Predictions of a model fitted to DFT:

crystal, symmetry, case, theory, formation energy E_f [eV]
Hf6 N1 Sc1, "C2/c, No. 15", "neutral missing scandium atom (V_Sc), Sc-rich growth conditions", ML-r2SCAN, 2.96
Ca1 Hf12 Ni7 Pt7 Si14 Y1, "R3, No. 146", "neutral missing hafnium atom (V_Hf), Hf-rich growth conditions", ML-r2SCAN, 3.77